- KS₅SiTa (space group P1̄, no. 2): ML-r2SCAN meta-GGA rigidity modulus 11.3 GPa
- Sn₂Ti₄V (space group Cmmm, no. 65): ML-r2SCAN meta-GGA rigidity modulus 51 GPa
- Mo4ReGe3 (space group I4/mcm): ML-r2SCAN meta-GGA rigidity modulus 99 GPa
- CoZnAl4 (space group I41/amd): ML-r2SCAN meta-GGA rigidity modulus 55 GPa
- Al₃Cr₈Mn₁₀Rh₁₂ (space group I4/mmm, no. 139): ML-r2SCAN meta-GGA rigidity modulus 89 GPa
- La₂Te₃ (space group C2/c, no. 15): ML-r²SCAN+rVV10 rigidity modulus 19.8 GPa
- Ni₇O₂₄Ti₁₁ (space group C2/m, no. 12): ML-r2SCAN meta-GGA rigidity modulus 73 GPa
- Cu₃Ti₈Zn (space group P4/mmm, no. 123): ML-r2SCAN meta-GGA rigidity modulus 61 GPa
- La2Fe4ZnGe3 (space group P-4m2): ML-r2SCAN meta-GGA rigidity modulus 44.6 GPa
- C₄H₆CdO₂S₄ (space group C2/c, no. 15): ML-r2SCAN meta-GGA rigidity modulus 6.4 GPa
- Bi2MoSbO8 (space group Cmmm): ML-r²SCAN+U rigidity modulus 63 GPa
- Am₃Ba₄O₁₀ (space group I4/mmm, no. 139): ML-r2SCAN meta-GGA rigidity modulus 52 GPa